Neural-network predictions for materials that may not exist (not calculations)

With ML-HSE06 + spin-orbit coupling, we obtain for Cd0.5Mg0.5S0.9375Te0.0625/In0.375Al0.3125Ga0.3125As0.875Sb0.125 on GaAs(001) (remark: this method failed a lab check) a hole barrier from Cd$_{0.5}$Mg$_{0.5}$S$_{0.9375}$Te$_{0.0625}$ into In$_{0.375}$Al$_{0.3125}$Ga$_{0.3125}$As$_{0.875}$Sb$_{0.125}$ of -1.60 eV. Calculations on the In$_{0.125}$Ga$_{0.875}$As$_{0.8125}$P$_{0.1875}$–GaP heterointerface, coherently strained to (001)-oriented In$_{0.5}$Ga$_{0.5}$P with ML-HSE06 + spin-orbit coupling (remark: this method failed a lab check) yield a hole barrier from In$_{0.125}$Ga$_{0.875}$As$_{0.8125}$P$_{0.1875}$ into GaP of 0.23 eV. With ML-HSE06 + spin-orbit coupling, we obtain for the AlAs–In$_{x}$Ga$_{1-x}$As (x = 0.5) heterointerface, coherently strained to (001)-oriented GaAs (remark: this method failed a lab check) a hole barrier from AlAs into In$_{0.5}$Ga$_{0.5}$As of -0.75 eV. Calculations on the Zn$_{x}$Mg$_{1-x}$Se (x = 0.1875)–In$_{0.6875}$Ga$_{0.3125}$As$_{0.3125}$P$_{0.6875}$ heterointerface, coherently strained to (001)-oriented ZnTe with ML-HSE06 + spin-orbit coupling (remark: this method failed a lab check) yield a hole barrier from Zn$_{0.1875}$Mg$_{0.8125}$Se into In$_{0.6875}$Ga$_{0.3125}$As$_{0.3125}$P$_{0.6875}$ of -1.34 eV. Calculations on In0.3125Al0.6875As0.5P0.5/GaAs0.125P0.5625Sb0.3125 on GaAs(001) with ML-HSE06 + spin-orbit coupling (remark: this method failed a lab check) yield a hole barrier from In$_{0.3125}$Al$_{0.6875}$As$_{0.5}$P$_{0.5}$ into GaAs$_{0.125}$P$_{0.5625}$Sb$_{0.3125}$ of -0.75 eV. With ML-HSE06 + spin-orbit coupling, we obtain for the In$_{x}$Ga$_{1-x}$P (x = 0.8125)–Al$_{0.6875}$Ga$_{0.3125}$As$_{0.4375}$Sb$_{0.5625}$ heterointerface, coherently strained to (001)-oriented InAs (remark: this method failed a lab check) a hole barrier from In$_{0.8125}$Ga$_{0.1875}$P into Al$_{0.6875}$Ga$_{0.3125}$As$_{0.4375}$Sb$_{0.5625}$ of -0.35 eV. With ML-HSE06 + spin-orbit coupling, we obtain for Zn0.25Cd0.75Se/In0.25Al0.75As0.75Sb0.25 on In0.4375Ga0.5625Sb(001) (remark: this method failed a lab check) a hole barrier from Zn$_{0.25}$Cd$_{0.75}$Se into In$_{0.25}$Al$_{0.75}$As$_{0.75}$Sb$_{0.25}$ of -0.78 eV. Calculations on the ZnTe–Hg$_{x}$Zn$_{1-x}$S (x = 0.5625) heterointerface, coherently strained to (001)-oriented InP with ML-HSE06 + spin-orbit coupling (remark: this method failed a lab check) yield a hole barrier from ZnTe into Hg$_{0.5625}$Zn$_{0.4375}$S of 0.95 eV. With ML-HSE06 + spin-orbit coupling, we obtain for Ge/In0.1875Al0.8125As0.75Sb0.25 on InP(001) (remark: this method failed a lab check) a hole barrier from Ge into In$_{0.1875}$Al$_{0.8125}$As$_{0.75}$Sb$_{0.25}$ of 0.84 eV. With ML-HSE06 + spin-orbit coupling, we obtain for In0.125Al0.75Ga0.125As/AlAs0.5625Sb0.4375 on In0.375Al0.625As(001) (remark: this method failed a lab check) a hole barrier from In$_{0.125}$Al$_{0.75}$Ga$_{0.125}$As into AlAs$_{0.5625}$Sb$_{0.4375}$ of -0.34 eV. With ML-HSE06 + spin-orbit coupling, we obtain for the Si$_{0.6875}$Ge$_{0.21875}$Sn$_{0.09375}$–Si$_{1-x}$Ge$_{x}$ (x = 0.09375) heterointerface, coherently strained to (001)-oriented Si$_{0.25}$Ge$_{0.75}$ (remark: this method failed a lab check) a hole barrier from Si$_{0.6875}$Ge$_{0.21875}$Sn$_{0.09375}$ into Si$_{0.90625}$Ge$_{0.09375}$ of 0.15 eV. Calculations on the Si$_{1-x}$Ge$_{x}$ (x = 0.625)–Ge heterointerface, coherently strained to (001)-oriented AlAs$_{0.4375}$P$_{0.5625}$ with ML-HSE06 + spin-orbit coupling (remark: this method failed a lab check) yield a hole barrier from Si$_{0.375}$Ge$_{0.625}$ into Ge of -0.41 eV. With ML-HSE06 + spin-orbit coupling, we obtain for the Al$_{0.5625}$Ga$_{0.4375}$As$_{0.875}$Sb$_{0.125}$–GaAs$_{1-x}$P$_{x}$ (x = 0.4375) heterointerface, coherently strained to (001)-oriented In$_{0.125}$Ga$_{0.875}$As (remark: this method failed a lab check) a hole barrier from Al$_{0.5625}$Ga$_{0.4375}$As$_{0.875}$Sb$_{0.125}$ into GaAs$_{0.5625}$P$_{0.4375}$ of -0.05 eV. With ML-HSE06 + spin-orbit coupling, we obtain for the Al$_{0.6875}$Ga$_{0.3125}$As$_{0.4375}$P$_{0.5625}$–GaAs$_{1-x}$P$_{x}$ (x = 0.4375) heterointerface, coherently strained to (001)-oriented GaAs (remark: this method failed a lab check) a hole barrier from Al$_{0.6875}$Ga$_{0.3125}$As$_{0.4375}$P$_{0.5625}$ into GaAs$_{0.5625}$P$_{0.4375}$ of -0.45 eV. With ML-HSE06 + spin-orbit coupling, we obtain for the Ge–Cd$_{x}$Mg$_{1-x}$S (x = 0.125) heterointerface, coherently strained to (001)-oriented In$_{0.875}$Al$_{0.125}$P (remark: this method failed a lab check) a hole barrier from Ge into Cd$_{0.125}$Mg$_{0.875}$S of 2.49 eV. Calculations on In0.5Al0.0625Ga0.4375As/GaP on InP(001) with ML-HSE06 + spin-orbit coupling (remark: this method failed a lab check) yield a hole barrier from In$_{0.5}$Al$_{0.0625}$Ga$_{0.4375}$As into GaP of 0.02 eV. With ML-HSE06 + spin-orbit coupling, we obtain for the Al$_{x}$Ga$_{1-x}$Sb (x = 0.875)–AlAs$_{1-x}$Sb$_{x}$ (x = 0.875) heterointerface, coherently strained to (110)-oriented In$_{0.75}$Al$_{0.25}$As (remark: this method failed a lab check) a hole barrier from Al$_{0.875}$Ga$_{0.125}$Sb into AlAs$_{0.125}$Sb$_{0.875}$ of 0.17 eV. With ML-HSE06 + spin-orbit coupling, we obtain for the In$_{x}$Ga$_{1-x}$As (x = 0.5)–In$_{0.375}$Al$_{0.3125}$Ga$_{0.3125}$As heterointerface, coherently strained to (001)-oriented InP (remark: this method failed a lab check) a hole barrier from In$_{0.5}$Ga$_{0.5}$As into In$_{0.375}$Al$_{0.3125}$Ga$_{0.3125}$As of 0.13 eV. With ML-HSE06 + spin-orbit coupling, we obtain for the GaAs–AlSb heterointerface, coherently strained to (001)-oriented InP (remark: this method failed a lab check) a hole barrier from GaAs into AlSb of -0.25 eV. Calculations on the InAs–Hg$_{0.125}$Zn$_{0.5625}$Cd$_{0.1875}$Mg$_{0.125}$Se heterointerface, coherently strained to (110)-oriented GaAs with ML-HSE06 + spin-orbit coupling (remark: this method failed a lab check) yield a hole barrier from InAs into Hg$_{0.125}$Zn$_{0.5625}$Cd$_{0.1875}$Mg$_{0.125}$Se of 1.11 eV. With ML-HSE06 + spin-orbit coupling, we obtain for Si0.5Ge0.5/Si0.03125Ge0.96875 on Si0.5Ge0.5(001) (remark: this method failed a lab check) a hole barrier from Si$_{0.5}$Ge$_{0.5}$ into Si$_{0.03125}$Ge$_{0.96875}$ of -0.49 eV. With ML-HSE06 + spin-orbit coupling, we obtain for Si0.15625Ge0.84375/Ge on Si(001) (remark: this method failed a lab check) a hole barrier from Si$_{0.15625}$Ge$_{0.84375}$ into Ge of -0.18 eV. Calculations on the In$_{0.25}$Al$_{0.6875}$Ga$_{0.0625}$P–GaAs heterointerface, coherently strained to (001)-oriented GaP with ML-HSE06 + spin-orbit coupling (remark: this method failed a lab check) yield a hole barrier from In$_{0.25}$Al$_{0.6875}$Ga$_{0.0625}$P into GaAs of -0.99 eV. Calculations on the In$_{x}$Ga$_{1-x}$As (x = 0.5)–In$_{0.5625}$Al$_{0.3125}$Ga$_{0.125}$P heterointerface, coherently strained to (110)-oriented Hg$_{0.3125}$Zn$_{0.6875}$Se with ML-HSE06 + spin-orbit coupling (remark: this method failed a lab check) yield a hole barrier from In$_{0.5}$Ga$_{0.5}$As into In$_{0.5625}$Al$_{0.3125}$Ga$_{0.125}$P of 0.62 eV.